# Neural-network predictions for real and hypothetical materials (not simulated directly)

Calculations on Al0.8Si0.14La0.06O1.57 glass with ML-r2SCAN with HSE06's shift (remark: a learned potential made the glass; this method failed a lab check) yield a predicted Tauc gap of 6.39 eV.
Calculations on Tl7Co7Ni49Pd [P63mc] with ML-r²SCAN yield a bulk modulus of 161 GPa.
With ML-r²SCAN, we obtain for tungsten containing dissolved aluminum at 500 kelvin a free energy of segregation to grain boundaries of -0.57 eV.
Calculations on Nb0.77Hf0.17Ta0.06O2.42 glass with ML-r2SCAN+rVV10 (remark: a learned potential made the glass) yield a density of 5.05 g/cm³.
Calculations on Na3PuSc2S7 [P21] with ML-r2SCAN+rVV10 (remark: without LO-TO splitting) yield a top optical phonon of 357 cm⁻¹.
With ML-r2SCAN+rVV10, we obtain for Sr0.36Pb0.31Zr0.24Hf0.09O1.33 glass (remark: a learned potential made the glass) a formation energy of -2.88 eV/atom.
With ML-r2SCAN+rVV10 with HSE06 band edges, we obtain for cubic K2O (110) covered by tetragonal Nb3Si2 (111) (remark: this method failed a lab check) an electron barrier of 0.54 eV.
With ML-r²SCAN, we obtain for KCrP2S7 [I4/m] an electronic permittivity of 4.82.
Calculations on Mg0.22Ag0.07Te0.29Se0.42 glass with ML-r²SCAN (remark: a learned potential made the glass) yield a static dielectric constant of 20.3.
Calculations on Hf3Ge21N32 [P-6] with ML-HSE yield a predicted band gap of 3.17 eV.
With ML-r2SCAN+rVV10, we obtain for KNa2Au3As2 [R-3m] (remark: without LO-TO splitting) a top optical phonon of 228 cm⁻¹.
With ML-r2SCAN+rVV10, we obtain for Cmcm DyCl3(001) on Fm-3m TaN(100) (remark: this method failed a lab check) a work of separation of 0.55 J/m².